Output of a DFT surrogate (not calculations):

crystal & symmetry & theory & isochoric specific heat at 298 K [J/(g K)] \\
\hline
SrSmCuS3 & Pnma & ML-r²SCAN & 0.35 \\
Sr$_4$SbPO & I4mm & ML-r2SCAN+rVV10 & 0.32 \\
CuPtO$_2$ & R$\bar{3}$m & ML-r2SCAN+U & 0.26 \\
RhF$_4$ (rhodium tetrafluoride) & Fdd2 & ML-r²SCAN & 0.55 \\
Lu(HCO$_2$)$_3$ & R3m & ML-r²SCAN & 0.55 \\
AgLi$_6$TaO$_6$ & R$\bar{3}$m & ML-r²SCAN & 0.61 \\
Y$_3$GaO$_6$ & Cmc2$_1$ & ML-r²SCAN & 0.45 \\
Sr4SnTe6Pb & Immm & ML-r2SCAN+rVV10 & 0.20 \\
Si$_{14}$Sn$_7$As$_3$ & Cmcm & ML-r²SCAN & 0.36 \\
Bi2GeO5 & C2/c & ML-r²SCAN & 0.28 \\
HfMg$_3$Co$_2$S$_8$ & P$\bar{3}$ & ML-r²SCAN & 0.50 \\
AgMgGaO$_3$ & Cm & ML-r2SCAN+rVV10 & 0.47 \\
ZnAu2In & Fm-3m & ML-r²SCAN & 0.18 \\
HgAl2S4 & Fd-3m & ML-r²SCAN & 0.40 \\
Hf$_2$MnS$_6$ & C2/m & ML-r2SCAN+rVV10 & 0.33 \\
Co(SeO$_3$)F & P2$_1$/c & ML-r2SCAN+U & 0.56 \\
In(PO$_3$)$_3$ & Cc & ML-r²SCAN & 0.57 \\
KSmCoWO6 & P2_1, No. 4 & ML-r2SCAN+U & 0.37 \\
Ba$_3$Ta$_2$O$_9$ & P3m1 & ML-r²SCAN & 0.31 \\
Na$_2$MnS$_2$ & Ibam & ML-r2SCAN+rVV10 & 0.69 \\
CaZn$_3$O$_4$ & Pmn2$_1$ & ML-r²SCAN & 0.54 \\
BaIn2As2 & R-3m & ML-r2SCAN+rVV10 & 0.23 \\
Ra$_3$Y$_4$O$_9$ & I4$_1$/amd & ML-r²SCAN & 0.30 \\
Sc2Ni2O5 & Pna21 & ML-r²SCAN & 0.61 \\
GeS2 & Fd-3m & ML-r²SCAN & 0.49 \\
RbGd$_2$AuSe$_4$ & Cmcm & ML-r2SCAN+rVV10 & 0.21 \\
VIrGa & F$\bar{4}$3m & ML-r²SCAN & 0.22 \\
Sc$_2$SiO$_5$ (scandium oxyorthosilicate) & P1 & ML-r²SCAN & 0.71 \\
La3SnTe2 & P-3m1 & ML-r2SCAN+rVV10 & 0.19 \\
CaBi$_4$O$_9$ & P2$_1$3 & ML-r2SCAN+rVV10 & 0.28 \\
Mg3Hg3TeSeS4 & Cc & ML-r²SCAN & 0.28 \\
C13H13OP & Pc & ML-r²SCAN & 1.2 \\